ML-r²SCAN+rVV10 gives TiW (111) [bcc (111)] covered by V2AlC (0001) (remark: this method failed a lab check) a work of separation W_sep of 4.68 J m⁻².